β-Al0.25Ga1.75O3/β-In0.5Ga1.5O3 on β-Al1.25Ga0.75O3(−201) by an ML model of a dielectric-dependent hybrid with spin–orbit coupling (remark: this method failed a lab check) => valence band offset (β-Al0.25Ga1.75O3 relative to β-In0.5Ga1.5O3) -0.4 eV
Zn2In2SeS4 in P-3m1, interstitial H by an ML model of the study of a defect (r²SCAN+rVV10, against HSE06's band edges) (remark: further charges may be stable) => E_form (mid-gap Fermi level, growth conditions favoring the defect) 0.9 eV
triclinic Ba3 Li1 Nb4 O15 Ru1 in P-1 by ML-r²SCAN => compression modulus 116 GPa
LaZn/c-BN(001) Schottky contact by ML-r²SCAN => areal energy density of the interface 2.5 J/m²
junction between In0.3125Al0.3125Ga0.375As0.3125P0.6875 and Si0.65625Ge0.34375, pseudomorphic on Ge(110) by ML-HSE06 with spin–orbit coupling (remark: this method failed a lab check) => conduction band offset (Si0.65625Ge0.34375 relative to In0.3125Al0.3125Ga0.375As0.3125P0.6875) -0.5 eV
film of BaTa on amorphous Al2O3, with 7 O/nm² at the interface by ML-r²SCAN (remark: a learned potential made the glass) => unrelaxed work of adhesion 2.1 J/m²
Hf2Si on β-Ga2O3(100) by ML-r²SCAN with HSE06 band edges (remark: this method failed a lab check) => electron injection barrier 0.1 eV
Ta(110) on Nb2O5(110) (B-type pentoxide structure) by ML-r²SCAN+rVV10 with HSE06 band edges => electron injection barrier 0.2 eV
tetragonal Au6 Ni2 Pd3 Pt3 in P4/mmm by ML-r²SCAN => plasma frequency 5.1 eV
Bi2O2Se(101) with a BeTe(110) overlayer by ML-r²SCAN+rVV10 (remark: this method failed a lab check) => interfacial work of separation 0.5 J/m²
rhombohedral P1 Se1 Y2 in R-3m, (10-14) facet by ML-r²SCAN => surface formation energy 0.7 J/m²
non-crystalline Ga0.13Ge0.19Sb0.68 by ML-HSE (remark: a learned potential made the glass) => estimated electronic gap not counting tail states 1.3 eV
orthorhombic B6 Cr1 La1 Lu1 in Pbam, (130) facet by ML-r²SCAN => work function 3.4 eV
1L-WSi2N4 in contact with Fe(100) by ML-r²SCAN+rVV10 with HSE06 band edges (remark: this method failed a lab check) => electron injection barrier 0.2 eV
Ni3B/Si(100) Schottky contact, with segregated N by ML-r²SCAN with HSE06 band edges (remark: this method failed a lab check) => electron injection barrier 0.6 eV
trigonal Cu1 K1 Mg1 Te2 in P3m1, interstitial H atom (H_i) by an ML model of the study of a defect (r²SCAN, against HSE06's band edges) (remark: further charges may be stable) => E_form (mid-gap Fermi level, growth conditions favoring the defect) 1.2 eV